Estimated by a model fitted to DFT

| compound | symmetry | case | theory | remark | result |
|---|---|---|---|---|---|
| NiSi | Pnma | Y migration by the vacancy mechanism, orthorhombic, on Si's site, paired with a vacancy of Si | surrogate r2SCAN | - | migration barrier 2.12 eV |
| β-N₄Si₃ | - | substitutional lanthanum impurity at the silicon site next to a vacancy on the nitrogen sublattice | ML-estimated HSE06 | shallow levels aren't counted | trap level Et − Ev (0/-) 3.46 eV |
| tungstenite (S₂W) | P6₃/mmc | substitutional tellurium impurity at the sulfur site next to sodium in an interstitial position | ML-predicted HSE06 | - | binding energy Eb (p-type limit, EF = Ev, > 0 is attractive) -0.04 eV |
| 4H-CSi | - | substitutional fluorine impurity at the silicon site next to a substitutional germanium impurity at the silicon site | ML-predicted HSE06 | - | binding energy Eb (F_{Si}⁰ + Ge_{Si}⁰ ⇌ (F_{Si}-Ge_{Si})⁰, > 0 is attractive) 0.31 eV |
| monoclinic HfO2 | P21/c | N on O's site next to Sc on Hf's site | ML-estimated HSE06 | shallow levels aren't counted | trap level Et − Ev (2+/+) 1.68 eV |
| corundum (Al₂O₃) | - | substitutional arsenic impurity at the aluminum site next to a substitutional iron impurity at the aluminum site | ML-HSE06 | - | binding energy Eb (As_{Al}⁰ + Fe_{Al}⁰ ⇌ (As_{Al}-Fe_{Al})⁰, > 0 is attractive) 0.4 eV |
| w-AlN | - | substitutional bromine impurity at the nitrogen site next to iron in an interstitial position | ML-estimated HSE06 | - | binding energy Eb (Br_{N}²⁺ + Feᵢ²⁺ ⇌ (Br_{N}-Feᵢ)⁴⁺, > 0 is attractive) -1.83 eV |
| rutile O₂Ti | - | migration of the germanium interstitial, 2+ charge state | ML-predicted r2SCAN | - | migration barrier 0.88 eV |
| MgO | Fm-3m | K on Mg's site next to N on O's site | ML-estimated HSE06 | - | binding energy Eb (K_{Mg}⁻ + N_{O}⁰ ⇌ (K_{Mg}-N_{O})⁻, > 0 is attractive) 0.34 eV |
| diamond cubic Si | - | copper in an interstitial position next to copper in an interstitial position | surrogate HSE06 | shallow levels aren't counted | trap level Et − Ev (+/0) 0.67 eV |
| zinc-blende InP | F4̄3m | substitutional magnesium impurity at the indium site next to copper in an interstitial position | ML-HSE06 | - | binding energy Eb (neutral pair from neutral constituents, > 0 is attractive) 1.83 eV |
| ordered Hf₀.₅Zr₀.₅O₂ | Pc | substitutional magnesium impurity at the hafnium site next to a hafnium self-interstitial, an ordered alloy | surrogate HSE06 | shallow levels aren't counted | trap level Et − Ev (3-/4-) 5.51 eV |
| rhombohedral perovskite AlLaO₃ | - | substitutional magnesium impurity at the lanthanum site next to copper in an interstitial position | ML-HSE06 | shallow levels aren't counted | trap depth Ec − Et (2+/+) 4.51 eV |
| GaInO₄Zn | P2/m | substitutional phosphorus impurity at the indium site next to a substitutional silicon impurity at the zinc site, an ordered alloy | estimated HSE06 | - | binding energy Eb (P_{In}⁰ + Si_{Zn}²⁺ ⇌ (P_{In}-Si_{Zn})²⁺, > 0 is attractive) 0.34 eV |
| monoclinic ZrO2 | P21/c | Si on Zr's site next to interstitial K | surrogate HSE06 | - | binding energy Eb (neutral pair from neutral constituents, > 0 is attractive) 1.33 eV |
| zircon-type O₄SiZr | - | substitutional phosphorus impurity at the silicon site next to cobalt in an interstitial position | ML-estimated HSE06 | shallow levels aren't counted | trap level Et − Ev (-/2-) 5.65 eV |
| beta-Ga₂O₃ | - | substitutional calcium impurity at the gallium site next to a vacancy on the gallium sublattice | estimated HSE06 | shallow levels aren't counted | trap level Et − Ev (3-/4-) 2.6 eV |
| Si2N2O | Cmc21 | S on N's site next to a vacancy of Si | estimated HSE06 | - | binding energy Eb (S_{N}⁺ + V_{Si}⁴⁻ ⇌ (S_{N}-V_{Si})³⁻, > 0 is attractive) 4.69 eV |
| rutile O₂Sn | - | migration of the molybdenum interstitial, 6+ charge state | ML-HSE06 | - | migration barrier 1.38 eV |
| diamond-cubic Ge | - | beryllium in an interstitial position next to oxygen in an interstitial position | estimated HSE06 | - | binding energy Eb (Beᵢ⁰ + Oᵢ⁰ ⇌ (Beᵢ-Oᵢ)⁰, > 0 is attractive) 0.67 eV |
| hexagonal La₂O₃ | - | substitutional potassium impurity at the lanthanum site next to beryllium in an interstitial position | ML-predicted HSE06 | - | binding energy Eb (n-type limit, EF = Ec, > 0 is attractive) 0.25 eV |
| zinc-blende AsGa | F4̄3m | substitutional indium impurity at the gallium site next to a substitutional lanthanum impurity at the gallium site | ML-HSE06 | - | binding energy Eb (In_{Ga}⁰ + La_{Ga}⁰ ⇌ (In_{Ga}-La_{Ga})⁰, > 0 is attractive) -0.03 eV |
| α-quartz O₂Si | P3₂21 | substitutional silver impurity at the silicon site next to a substitutional tin impurity at the silicon site | surrogate HSE06 | shallow levels aren't counted | trap depth Ec − Et (-/2-) 4.36 eV |
| diamond-cubic C | - | migration of the chlorine interstitial, neutral charge state | ML-estimated HSE06 | - | migration barrier 2.07 eV |